Compound & Functional & Remark & Electron barrier from the first layer into the second [eV] \\
\hline
In0.25Ga0.75As0.4375P0.5625/InxAl1−xAs (x = 0.6875) heterojunction, (110) orientation, at the in-plane lattice constant of GaAs & ML-HSE06 + spin-orbit coupling & this method failed a lab check & -0.2 \\
InxGa1−xAs (x = 0.3125)/In0.125Al0.875P0.75Sb0.25 heterojunction, (001) orientation, at the in-plane lattice constant of GaAs0.4375Sb0.5625 & ML-HSE06 + spin-orbit coupling & this method failed a lab check & 0.5 \\
Hg0.1875Zn0.8125S0.25Se0.75/Al0.25Ga0.75As0.375P0.625 heterojunction, (001) orientation, at the in-plane lattice constant of AlSb & ML-HSE06 + spin-orbit coupling & this method failed a lab check & 0.2 \\
InxGa1−xP (x = 0.5)/ZnS0.125Se0.8125Te0.0625 heterojunction, (001) orientation, at the in-plane lattice constant of In0.3125Ga0.6875As & ML-HSE06 + spin-orbit coupling & this method failed a lab check & 0.0 \\
In0.25Ga0.75As0.0625Sb0.9375/InP heterojunction, (110) orientation, at the in-plane lattice constant of CdS0.5625Se0.4375 & ML-HSE06 + spin-orbit coupling & this method failed a lab check & -0.4 \\
GaAs0.5Sb0.5/Al0.5625Ga0.4375As0.4375Sb0.5625 on ZnS0.25Te0.75(110) & ML-HSE06 + spin-orbit coupling & this method failed a lab check & 0.5 \\
InxGa1−xAs (x = 0.6875)/In0.25Ga0.75As0.1875Sb0.8125 heterojunction, (001) orientation, at the in-plane lattice constant of InP & ML-HSE06 + spin-orbit coupling & this method failed a lab check & 0.7 \\
In0.25Ga0.75As0.75Sb0.25/InxAl1−xP (x = 0.5625) heterojunction, (001) orientation, at the in-plane lattice constant of In0.625Al0.375As & ML-HSE06 + spin-orbit coupling & this method failed a lab check & 0.6 \\